Learned estimates of DFT results for known or invented materials (not calculations).

Formula; Space group; Theory; Calculated density [g/cm3]
Mn6FeO7; C2/c; ML-r²SCAN+U; 5.3